Approximate values from a learned model (not simulated directly)

Formula & Theory & Remark & Cation coordination number (mean) \\
\hline
a-Ca0.4Si0.23P0.19Al0.18O1.6 & ML-r²SCAN+rVV10 & a learned potential made the glass & 4.93 \\
amorphous Sr56In33Ti11 oxide & ML-r²SCAN+rVV10 & a learned potential made the glass & 5.58 \\
amorphous calcium magnesium boron oxynitride (Ca0.67Mg0.3B0.03O0.368N0.432) & ML-r²SCAN+rVV10 & a learned potential made the glass & 4.81 \\
a-Zn0.74Al0.16Ti0.1O1.18 & ML-r²SCAN+rVV10 & a learned potential made the glass & 4.29 \\
a-In0.57Ga0.2Zn0.16Si0.07O1.46 & ML-r²SCAN+rVV10 & a learned potential made the glass & 5.08 \\
amorphous Al93B7 oxide & ML-r²SCAN+rVV10 & a learned potential made the glass & 4.52 \\
a-Si0.88Al0.07Sr0.05O1.92 & ML-r²SCAN+rVV10 & a learned potential made the glass & 4.11 \\
a-In0.66Ge0.27Zr0.07O1.67 & ML-r²SCAN+rVV10 & a learned potential made the glass & 5.42 \\